ML estimates for real and hypothetical materials.

crystal, space group, system, functional, result
Sr2YGaO5, P2_1/c, -, ML-r2SCAN, hole effective mass 4 m_0
ScTl4In6PoBr11, C2/m, -, ML-r2SCAN+rVV10, hole effective mass 0.6 m_0
Ge3H14N2O11S2U, P-1, -, ML-r2SCAN+rVV10, hole effective mass 12 m_0
RbAu(OH)4, C2/m, -, ML-r2SCAN+rVV10, hole effective mass 5 m_0
Nd2Te3O12, P-3m1, -, ML-r2SCAN, hole effective mass 5 m_0
C9H19O4AsSi, P2_1, -, ML-r2SCAN+rVV10, hole effective mass 11 m_0
Cs3La3HfO8, R-3m, -, ML-r2SCAN+rVV10, hole effective mass 2.2 m_0
Li6Tl4Si5Sn5Te20, I-42m, -, ML-r2SCAN, hole effective mass 0.8 m_0
Rb3AsTe3, R3c, -, ML-r2SCAN, hole effective mass 4 m_0
La2CuGaSe4, Cmcm, -, ML-r2SCAN+rVV10, hole effective mass 1.0 m_0
KCdBrCl2, P2_1/m, -, ML-r2SCAN+rVV10, hole effective mass 4 m_0
Mg3Ta2Se6S2, P2/c, -, ML-r2SCAN+rVV10, hole effective mass 0.8 m_0
B11H9BrCuN9, P2_1/m, -, ML-r2SCAN+rVV10, hole effective mass 5 m_0
C13H8GaN3S2, C2, -, ML-r2SCAN+rVV10, hole effective mass 6 m_0
Cs8Ca8Tl12In5Bi5Au2, R-3c, -, ML-r2SCAN+rVV10, hole effective mass 0.7 m_0
K2Zn3(SeO3)4·2H2O, C2/c, -, ML-r2SCAN+rVV10, hole effective mass 7 m_0
Gd(NO3)3, P2_1/c, -, ML-r2SCAN+rVV10, hole effective mass 15 m_0
YCoIrO6, I4_122, -, ML-r2SCAN+U, hole effective mass 5 m_0
Al4As2Se3, Pnma, -, ML-r2SCAN+rVV10, hole effective mass 1.1 m_0
NaB3Se5, Pna21, -, ML-r2SCAN, hole effective mass 2.3 m_0
Mn2VI6, C2/m, -, ML-r2SCAN+U+rVV10, hole effective mass 2.6 m_0
ZnAg3HgAu3I6, C2/m, -, ML-r2SCAN+rVV10, hole effective mass 0.7 m_0
Sr2Pd(OH)8, P21/c, -, ML-r2SCAN, hole effective mass 11 m_0
PbH3SBr3, Cm, -, ML-r2SCAN+rVV10, hole effective mass 0.7 m_0
CsSe2AtO8, C2/m, -, ML-r2SCAN, hole effective mass 6 m_0
HfGeO4, I41/amd, carriers: holes, "ML-HSE06 with spin-orbit coupling where it matters, averaged at 300 K, over all directions", HSE06 mean hole effective mass mh* 2.6 m_0
InAlO2, Ima2, -, ML-r2SCAN+rVV10, hole effective mass 0.8 m_0
C26H36N2O10Zn, C2, -, ML-r2SCAN+rVV10, hole effective mass 13 m_0
VRhF5, Pbcm, -, ML-r2SCAN+U, hole effective mass 8 m_0
C16H14CdN4Pd2Se2, P2_1/c, -, ML-r2SCAN+rVV10, hole effective mass 4 m_0
Ag2CoF4, C2/m, -, ML-r2SCAN+U, hole effective mass 6 m_0
Rb3Ba2Mg4Ta9O30, P4/mmm, -, ML-r2SCAN, hole effective mass 2.9 m_0